Machine-learning estimates, not calculations

film of PtIn2(111) on HoS(100)
functional: surrogate r2SCAN+rVV10
interface separation energy: 1.33 J/m2

F-43m TmNiSb(110) on P6222 CrSi2(10-10)
functional: surrogate r2SCAN+rVV10
interface separation energy: 3.11 J/m2